Estimated by a model fitted to DFT

According to ML-estimated r2SCAN+rVV10, the L12 Ni$_{3}$Si(110)/hexagonal PdTe(10$\bar{1}$0) interface has a work of separation W$_{sep}$ of 2.7 J m⁻².

According to ML-estimated r2SCAN+rVV10, the L12 Ni$_{3}$Si(100)/C11b TaNi$_{2}$(001) interface has a work of separation W$_{sep}$ of 4.7 J m⁻².

According to ML-estimated r2SCAN+rVV10, the monoclinic NbTe$_{2}$(20$\bar{1}$)/cubic ZrRu(110) interface has a work of separation W$_{sep}$ of 2 J m⁻².

According to ML-estimated r2SCAN+rVV10, the cubic Ir(110)/cubic NaBr(110) interface (remark: this method failed a lab check: work of separation) has a work of separation W$_{sep}$ of 0.9 J m⁻².

At the ML-estimated r2SCAN+rVV10 level, CsCl-type YbIn (100) grown on rhombohedral BaSnF6 (10-10) (remark: this method failed a lab check: work of separation) shows a work of separation W$_{sep}$ of 2.6 J m⁻².

According to ML-estimated r2SCAN+rVV10, Cmcm ZrTe5(010) on Pm-3n V3Ge(110) has a work of separation W$_{sep}$ of 2.8 J m⁻².

At the ML-estimated r2SCAN+rVV10 level, the orthorhombic perovskite GdGaO$_{3}$(100)/hexagonal ZnO(10$\bar{1}$0) interface shows a work of separation W$_{sep}$ of 2 J m⁻².

According to ML-estimated r2SCAN+rVV10, P4/mbm YB4(110) on P63/mmc Ti2InN(0001) has a work of separation W$_{sep}$ of 4.5 J m⁻².

At the ML-estimated r2SCAN+rVV10 level, the cubic ZnTe(100)/kesterite-type Cu$_{2}$ZnGeTe$_{4}$(100) interface shows a work of separation W$_{sep}$ of 1.2 J m⁻².

At the ML-estimated r2SCAN+rVV10 level, Rh(111) on LaGaO3(010) (orthorhombic perovskite structure) (remark: this method failed a lab check: a work of adhesion's change between two substrates) shows a work of separation W$_{sep}$ of 2.1 J m⁻².

According to ML-estimated r2SCAN+rVV10, the cubic ScPt$_{3}$(111)/hexagonal Dy(0001) interface has a work of separation W$_{sep}$ of 3.8 J m⁻².

According to ML-estimated r2SCAN+rVV10, the α-Al(100)/hexagonal C(0001) interface has a work of separation W$_{sep}$ of 0.3 J m⁻².

At the ML-estimated r2SCAN+rVV10 level, CuZn(110) on TiSi2(111) (C49 structure) (remark: this method has passed no lab check, and failed one on pairs that react) shows a work of separation W$_{sep}$ of 2.3 J m⁻².

At the ML-estimated r2SCAN+rVV10 level, the pyrite CuS$_{2}$(100)/hexagonal MoN(10$\bar{1}$0) interface shows a work of separation W$_{sep}$ of 1.4 J m⁻².

According to ML-estimated r2SCAN+rVV10, the Cu3Au-type VIr$_{3}$(111)/α-Co$_{2}$Si(001) interface has a work of separation W$_{sep}$ of 4.8 J m⁻².

At the ML-estimated r2SCAN+rVV10 level, the tetragonal Hf$_{3}$Si$_{2}$(110)/fcc Cu(110) interface shows a work of separation W$_{sep}$ of 4.1 J m⁻².